Machine-learning estimates, not calculations

With ML-predicted HSE06, we obtain for a complex of the Ga-on-Al substitution and W on the Al sublattice at nearest-neighbour separation in α-Al2O3 a binding energy of the -1 complex of 0.13 eV.